# A fitted model's guesses for materials that may not exist

Calculations on Cmcm ZrSi₂(010) deposited on Cmcm La₃TaO₇(001) with ML-r2SCAN+rVV10 yield an interface dipole of 1.2 eV.

With ML-r2SCAN+rVV10, we obtain for Pnma NdScO₃(100) deposited on I4̄2d MgGeP₂(001) an interface dipole of -1.4 eV.